{"formula": "PbNaBr2Cl", "sg": "Pnma", "xc": "ML-r2SCAN+rVV10", "E_form [eV per atom]": -1.46}